ML-r2SCAN+rVV10 gives magnesium(0001)/ML zirconium trisulfide a W_ad (unrelaxed) of 2.6 J m⁻².
ML-r2SCAN+rVV10 predicts that Ba3Al2GaSnS8 (R3m) has a ΔH_f of -1.6 eV per atom.
ML-r2SCAN+rVV10 gives amorphous Te85Se9Ge6 (remark: a learned potential made the glass) a ρ of 5.6 g/cm^3.
ML-r2SCAN meta-GGA predicts that Al9 Nb3 Ta4 (P4/mmm) has an intraband plasma frequency of 4.2 eV.
ML-r2SCAN meta-GGA gives Au4 Ir2 Si1 Y2 Zr5 (P6_3mc) a ΔH_f of -0.8 eV per atom.
ML-HSE06 hybrid DFT predicts that Br5 Ca4 Sb1 (Cmmm) has a predicted bandgap of 2.4 eV.
an ML model of the study of adsorption in HSE06 (starting from r2SCAN's structures) gives B1 O3 Rh1(10-14) surface (R-3c) a ΔE_ads(CO) at the HSE06 level of -2.0 eV.
ML-r2SCAN meta-GGA gives a neutral V_N center in Al1 N2 Ta1 (P6_3/mmc) (N-rich) a formation enthalpy of 5.0 eV.